At the ML-r2SCAN + SOC level, SrGa2Sb4S10 (Cccm) shows a valence-band spin-splitting constant of 0.000 eV Å.

At the ML-r2SCAN + SOC level, Bi₇Cs₃Te₃Se₉ (#8) shows a valence-band spin-splitting constant of 0.436 eV Å.